Estimates for ideal, clean interfaces

According to ML-predicted r2SCAN+rVV10, tetragonal Zr$_2$Ni (101) on orthorhombic Cr$_3$C$_2$ (001) has a work per unit area to separate the interface into two free surfaces of 4.09 J m-2. At the ML-predicted r2SCAN+rVV10 level, hexagonal Mg (0001) on tetragonal Nb$_4$N$_5$ (100) shows a work per unit area to separate the interface into two free surfaces of 2.09 J m-2. At the ML-predicted r2SCAN+rVV10 level, orthorhombic GaO$_2$H (100) on cubic ZrO$_2$ (110) shows a work per unit area to separate the interface into two free surfaces of 1.33 J m-2. At the ML-predicted r2SCAN+rVV10 level, C49 ZrSi$_2$ (010) on cubic LaAlO$_3$ (110) (remark: this method failed a lab check: work of separation) shows a work per unit area to separate the interface into two free surfaces of 1.89 J m-2. At the ML-predicted r2SCAN+rVV10 level, the Ti-terminated 211 MAX-structured Ti$_2$SnC (0001)–In (101) interface (remark: this method has passed no lab check, and failed one on pairs that react) shows a reversible work per unit area to separate the interface into two free surfaces of 3.13 J m-2. At the ML-predicted r2SCAN+rVV10 level, orthorhombic PbO (100) on orthorhombic Gd$_3$GaO$_6$ (110) shows a work per unit area to separate the interface into two free surfaces of 0.49 J m-2. At the ML-predicted r2SCAN+rVV10 level, R-3 MgTiO3(0001) on P-3m1 SrMg2Bi2(0001) shows a work per unit area to separate the interface into two free surfaces of 1.68 J m-2. According to ML-predicted r2SCAN+rVV10, cubic DyH$_2$ (110) on monoclinic AlGa$_3$N$_4$ (010) [wurtzite (11-20)] (remark: this method failed a lab check: work of separation) has a work per unit area to separate the interface into two free surfaces of 1.73 J m-2. According to ML-predicted r2SCAN+rVV10, hexagonal CuS (0001) on monoclinic PbTi$_3$O$_7$ (001) (remark: this method failed a lab check: work of separation) has a work per unit area to separate the interface into two free surfaces of 0.85 J m-2. According to ML-predicted r2SCAN+rVV10, rhombohedral Zr$_3$O (11$\bar{2}$3) on body-centered tetragonal In (101) has a work per unit area to separate the interface into two free surfaces of 2.65 J m-2. At the ML-predicted r2SCAN+rVV10 level, bcc W (100) on ferroelectric orthorhombic ZrO$_2$ (100) (remark: this method failed a lab check: work of separation) shows a work per unit area to separate the interface into two free surfaces of 2.7 J m-2. According to ML-predicted r2SCAN+rVV10, tetragonal HfH$_2$ (112) on trigonal SrMg$_2$Bi$_2$ (0001) (remark: this method failed a lab check: work of separation) has a work per unit area to separate the interface into two free surfaces of 1.36 J m-2. At the ML-predicted r2SCAN+rVV10 level, Td-WTe$_2$ (001) on α-Pt$_2$Si (101) shows a work per unit area to separate the interface into two free surfaces of 0.87 J m-2. According to ML-predicted r2SCAN+rVV10, orthorhombic Cu$_3$Ge (001) on wurtz-stannite AgCd$_2$GaS$_4$ (010) (remark: this method failed a lab check: work of separation) has a work per unit area to separate the interface into two free surfaces of 1.04 J m-2. According to ML-predicted r2SCAN+rVV10, tetragonal Zr$_3$Te (110) on FeB-type ZrGe (110) has a work per unit area to separate the interface into two free surfaces of 3.49 J m-2. According to ML-predicted r2SCAN+rVV10, fluorite-type NiSi$_2$ (111) on tetragonal Sn (101) has a work per unit area to separate the interface into two free surfaces of 1.44 J m-2.